Estimates, from a fitted model

For each compound: ML-estimated formation enthalpy [eV/atom]; ML-estimated Young's modulus [GPa]; ML-estimated maximum zone-centre phonon frequency [cm-1]
Be2AgSe2: -0.60 76 570
Pr1.3Bi0.7O3: -2.82 103 620
SBr4: -0.13 12.5 414
RbBrCl2: -1.22 12.6 323
NiN2 [P4_2/mnm, No. 136]: 0.26 278 1171
TeS2O9 [P-1]: -1.20 39.2 1355
BiS0.18Se0.82I: -0.36 29.2 238
Ga2Sr3N4: -0.83 131 640
TaTe: -0.32 73 205
K2LuAgCl6 [Fm-3m]: -2.10 25.8 299
HBa: -0.47 33.4 504
NiLa: -0.27 38.9 154
Pd3Rb2S2: -0.72 35.7 393
Pb0.97Ba0.03O1.968: -0.99 118 643
Zn2Al2O5: -2.73 198 786
ReCsS4: -0.72 16.9 515